| Compound | Symmetry | Theory | Interband ε2 (5 eV) |
|---|---|---|---|
| La6Y9In4GaIr | P63/mmc | ML-r²SCAN | 6.23 |